Machine-learning estimates, not calculations

* cubic ZrB12(100)/fcc Ag(100) stack: estimated r2SCAN+rVV10 work of separation 1.96 J/m²